Estimates for ideal, clean interfaces

I-4 Cu2ZnSnSe4(100) on P4/nmm AgLaOS(001)
functional: estimated r²SCAN+rVV10
work of separation: 0.98 J/m²

Zr(0001) [P6_3/mmc]/Ni3Si(111) [Pm-3m]
functional: estimated r²SCAN+rVV10
work of separation: 4.48 J/m²

Pt(110) [Fm-3m]/MoP(0001) [P-6m2]
functional: estimated r²SCAN+rVV10
work of separation: 5.31 J/m²

P-62m TaN(11-20) on I4/mmm Ba2ZnN2(001)
functional: estimated r²SCAN+rVV10
remark: this method failed a lab check: work of separation
work of separation: 1.51 J/m²

Ir(111) on Ca-ended CaTiO3(010) (orthorhombic perovskite structure)
functional: estimated r²SCAN+rVV10
remark: this method failed a lab check: a work of adhesion's change between two substrates
work of separation: 1.22 J/m²

P4/mcc NbTe4(100) on Pnma NiSi(001)
functional: estimated r²SCAN+rVV10
work of separation: 0.95 J/m²

Ta5B6(010) [Cmmm]/MnAl(001) [P4/mmm]
functional: estimated r²SCAN+rVV10
work of separation: 5.37 J/m²

F-43m InSb(100) on P-3m1 ZrSe2(0001)
functional: estimated r²SCAN+rVV10
work of separation: 0.32 J/m²